Estimates, from a fitted model

Columns: ML-estimated band gap E_g [eV]; ML-estimated enthalpy of formation from the elements [eV per atom]; ML-estimated low-frequency dielectric constant; ML-estimated bulk modulus K [GPa]; ML-estimated atomic volume Ω [Å³ per atom]
ZnP0.95As0.05S3 3.23 -0.57 13.1 34 20
Cu2Sn0.1Si0.9S3 2.14 -0.55 9.9 90 18.1
Mn2AsAlS5 2.12 -0.9 13.2 39 21
AgNO4 (P2_1/c) 2.34 -0.07 5.4 16 14.0
Mo0.52Hf0.48Se2 0.71 -1.0 20.7 46 22
WS1.81Se0.19 1.98 -0.9 11.4 60 18.0
tantalum pentaiodide (TaI5) 1.34 -0.47 7.6 11 39
Ba3Ir2O7 (Ccce) 0.24 -2.1 23.0 120 15.4